Provenance: each value below was estimated by a machine-learned model emulating the named method, and none was calculated or measured. Some random noise has been added.

Property: E_b (neutral defects, positive = bound); system: the Wᵢ-Alᵢ associate in CuAu-I ordered InGaAs₂ (P-4m2, tetragonal, ordered alloy); ML-DFT-HSE06 value: 0.8 eV.
With exchange and correlation described by ML-DFT-HSE06, the pairing energy (energy released on pairing) for neutral pair from neutral constituents for a hydrogen–tellurium defect pair (H(O)–Te(O)) in zircon (ZrSiO4) is about 0.91 eV.
The ML-r2SCAN+rVV10 data give the relaxed separation energy per unit area for the interface between Cu(001) and Sr-terminated SrMoO₃(001) containing 14.0 atoms/nm² of N (remark: this method has passed no lab check, and failed one on pairs that react) as 0.41 J/m^2.
The ML-DFT-r2SCAN result for the work of separation (relaxed separated slabs minus the joined interface, per unit area, with the impurity on its preferred side) of the Pb(111)/baddeleyite-structured ZrO₂(1̄11) stack with 7.5 atoms of S per square nanometre between the layers (remark: not checked against measurements) is 0.3 J/m^2.
In the ML-DFT-HSE06 description of a single Li interstitial added to a complex of one vacancy and one C on adjoining lattice sites in diamond-cubic Ge (Fd-3m) (remark: all defects neutral), the incremental interstitial binding energy is about 2.61 eV.
Within the ML-DFT-r2SCAN approximation, the dopant segregation energy for an interface between ZrGe (FeB type) and SiGe(110) containing the Be-on-Si substitution (remark: an idealized interface) takes the value -1.6 eV.
Density functional theory with ML-DFT-HSE06 puts the binding energy (positive if they attract) (between neutral defects) for Si(O)-Cd(In) in cubic In2O3 at 2.24 eV.
Applied to a single S atom replacing Si placed at the HfGe₂-on-Si(110) interface (remark: an idealized interface), ML-DFT-r2SCAN gives the segregation energy as -2.7 eV.
The ML-DFT-HSE06 functional places the association energy for neutral defects (energy released on pairing) for the Br–Zn complex (Br_O–Zn_i) in wurtzite beryllium oxide at -1.73 eV.
For the E<sub>b</sub> for neutral pair from neutral constituents (positive = bound) for Si<sub>P</sub>-As<sub>P</sub> in zinc-blende InP (F-43m), the ML-DFT-HSE06 value is 0.3 eV.
Evaluating the binding energy (positive if they attract) (between neutral defects) for P on C's site next to interstitial O in 4H-SiC (P63mc) with ML-DFT-HSE06 gives 2.2 eV.
